Estimated by a model fitted to DFT

Q: What does estimated r2SCAN+rVV10 give for P42/mnm SnO2(100) covered by Fm-3m ZrN(100) (remark: this method failed a lab check: work of separation)?
A: The W_sep is 2.54 J/m2.

Q: What does estimated r2SCAN+rVV10 give for P-6m2 TaN(11-20) covered by P4/nmm HfSiS(001)?
A: The W_sep is 1.63 J/m2.

Task: estimate the estimated r2SCAN+rVV10 result for P63/mmc Os(0001) covered by I4/mmm NbPd3(001).
Answer: W_sep 5.55 J/m2

Q: What does estimated r2SCAN+rVV10 give for R-3m NaInSe2(10-11) on P-3m1 Pr2O3(01-11)?
A: The W_sep is 0.9 J/m2.

Q: What does estimated r2SCAN+rVV10 give for Zr(0001) on top of MgCO3(10−14) (calcite structure) (remark: this method failed a lab check: a work of adhesion's change between two substrates)?
A: The W_sep is 0.91 J/m2.

Q: What does estimated r2SCAN+rVV10 give for Au(001) on top of CaTiO3(100) (orthorhombic perovskite structure) (remark: this method failed a lab check: a work of adhesion's change between two substrates)?
A: The W_sep is 0.77 J/m2.

Task: estimate the estimated r2SCAN+rVV10 result for F-43m CdSe(110) covered by Fd-3m LaRh2(110) (remark: this method failed a lab check: work of separation).
Answer: W_sep 1.81 J/m2

Task: estimate the estimated r2SCAN+rVV10 result for P21/c MoO2(10-1) covered by Fd-3m LaMg2(111).
Answer: W_sep 3.25 J/m2

Task: estimate the estimated r2SCAN+rVV10 result for I41/amd YSi2(001) covered by Pm-3m YAg(100).
Answer: W_sep 2.81 J/m2

Q: What does estimated r2SCAN+rVV10 give for P4/nmm SnO(001) covered by Fm-3m RbF(100)?
A: The W_sep is 0.17 J/m2.

Task: estimate the estimated r2SCAN+rVV10 result for Cm ScAl3N4(010) [wurtzite (11-20)] covered by P6/mmm BaAg5(11-21) (remark: this method failed a lab check: work of separation).
Answer: W_sep 1.22 J/m2

Task: estimate the estimated r2SCAN+rVV10 result for I4/m Hf5Te4(110) covered by I4/mmm TiGa3(112).
Answer: W_sep 1.49 J/m2

Q: What does estimated r2SCAN+rVV10 give for R-3m Sr2NI(11-20) covered by P-3m1 CaMg2N2(0001)?
A: The W_sep is 0.55 J/m2.

Q: What does estimated r2SCAN+rVV10 give for Pm-3m RuAl(110) covered by Fm-3m TiN(100)?
A: The W_sep is 2.77 J/m2.

Task: estimate the estimated r2SCAN+rVV10 result for Pbcn W2C(010) covered by Pm-3m MgAg(111).
Answer: W_sep 3.1 J/m2

Q: What does estimated r2SCAN+rVV10 give for P-43m Cu3TaSe4(110) on Fm-3m KBr(100)?
A: The W_sep is 0.38 J/m2.